Estimated by a model fitted to DFT

According to ML-predicted r²SCAN+rVV10, a film of CuAu(001) [P4/mmm] on RbHoO$_{2}$(0001) [R-3m] (remark: this method failed a lab check: work of separation) has a work of separation (WoS) of 0.5 J/m².
At the ML-predicted r²SCAN+rVV10 level, a film of Sn(100) [I4$_{1}$/amd] on CaSnO$_{3}$(01-12) [R-3] (remark: this method failed a lab check: work of separation) shows a work of separation (WoS) of 0.9 J/m².
At the ML-predicted r²SCAN+rVV10 level, a film of PtGeSe(010) [Pca2$_{1}$] on SrAgP(10-10) [P6$_{3}$/mmc] shows a work of separation (WoS) of 0.8 J/m².
According to ML-predicted r²SCAN+rVV10, a film of Nb$_{5}$Si$_{3}$(101) [I4/mcm] on Ag(111) [Fm-3m] has a work of separation (WoS) of 2.5 J/m².
At the ML-predicted r²SCAN+rVV10 level, a film of TiC(100) [Fm-3m] on BaMoO$_{3}$(100) [Pm-3m] shows a work of separation (WoS) of 1.9 J/m².
According to ML-predicted r²SCAN+rVV10, a film of CdSnP$_{2}$(110) [I-42d] on Ca$_{3}$BiN(110) [Pm-3m] has a work of separation (WoS) of 1.2 J/m².
At the ML-predicted r²SCAN+rVV10 level, a film of Pt$_{3}$Ge$_{2}$(001) [Pnma] on TiAl(001) [P4/mmm] shows a work of separation (WoS) of 4.4 J/m².
At the ML-predicted r²SCAN+rVV10 level, a film of ThNi$_{2}$(10-11) [P6/mmm] on YPt$_{2}$(110) [Fd-3m] shows a work of separation (WoS) of 3.4 J/m².